ML estimates for materials that may not exist

Os3Ti on top of HfO2; ML-DFT-r2SCAN (remark: a learned potential made the glass); work per unit area to separate the interface without relaxation 3.09 J/m²
fcc Co, isolated Fe solute atom; ML-DFT-r2SCAN; impurity solution energy relative to its pure element 0.07 eV
α-CaSiN2, Ga(Si) defect; ML-r²SCAN with HSE06 band edges (remark: further charges may be stable); (0/1−) CTL above the VBM 0.68 eV
Rh2As [Pnma, orthorhombic]; ML-DFT-HSE06; predicted band gap 0.00 eV
C15H17NO5S2 [P21, monoclinic]; ML-r²SCAN+rVV10; predicted band gap 3.84 eV
Y2Pd2Ag [P4/mbm]; ML-DFT-r2SCAN; plasma frequency 3.98 eV
Ta2Ra2O7 [Cmcm, orthorhombic], (010) surface, from the bulk band edges; ML-DFT-r2SCAN; E_vac − E_VBM 7.16 eV
interface of In0.4375Ga0.5625As0.75Sb0.25 with Si1−xGex (x = 0.5625), pseudomorphic on InP(110); ML-HSE06 + spin-orbit coupling (remark: this method failed a lab check); barrier height for holes going from In0.4375Ga0.5625As0.75Sb0.25 to Si0.4375Ge0.5625 -0.06 eV
Tl2KF3 [Immm, orthorhombic]; ML-DFT-r2SCAN; m_e* 0.54 m₀
interface of In0.375Al0.625As0.5Sb0.5 with AlAs1−xSbx (x = 0.5), pseudomorphic on GaSb(001); ML-HSE06 + spin-orbit coupling (remark: this method failed a lab check); barrier height for electrons going from In0.375Al0.625As0.5Sb0.5 to AlAs0.5Sb0.5 0.02 eV
hexagonal CuAlO2(10-10) on rhombohedral RbLaO2(10-14); ML-r²SCAN+rVV10 with HSE06 band edges; barrier height for holes going from CuAlO2 to RbLaO2 -0.12 eV
orthorhombic GeAsSe(001) covered by cubic RuAl(100); ML-r²SCAN+rVV10 with HSE06 band edges (remark: this method failed a lab check); n-type barrier height 1.22 eV